Within ML-r2SCAN+rVV10, SiN₀.₂₆₆ glass (2.428 g/cm3) (remark: a learned potential made the glass) is found to have a formation energy of -0.2 eV/atom. amorphous Si55In31B14 oxide was studied in ML-r2SCAN+rVV10 (remark: a learned potential made the glass), where its formation energy equals -2.5 eV/atom. aluminum boron germanium oxide glass (Al₀.₃₈B₀.₃₄Ge₀.₂₈O₁.₆₄) was studied in ML-r2SCAN+rVV10 (remark: a learned potential made the glass), where its formation energy equals -2.5 eV/atom. AlBON glass (44 at.% Al, 1.8 at.% B, 24.9 at.% O and 29.2 at.% N) was studied in ML-r2SCAN+rVV10 (remark: a learned potential made the glass), where its formation energy equals -2.1 eV/atom. Within ML-r2SCAN+rVV10, YLuSiON glass (36.2 at.% Y, 4.9 at.% Lu, 3.6 at.% Si, 28.2 at.% O and 27.1 at.% N) (remark: a learned potential made the glass) is found to have a formation energy of -2.7 eV/atom. Within ML-r2SCAN+rVV10, Y-doped B₂O₃ glass (24 cation % Y) (remark: a learned potential made the glass) is found to have a formation energy of -2.9 eV/atom. amorphous In50Sn43Sb7 oxide was studied in ML-r2SCAN+rVV10 (remark: a learned potential made the glass), where its formation energy equals -1.8 eV/atom. Within ML-r2SCAN+rVV10, lead tantalum oxide glass (Pb₀.₇Ta₀.₃O₁.₄₅) (remark: a learned potential made the glass) is found to have a formation energy of -2.0 eV/atom.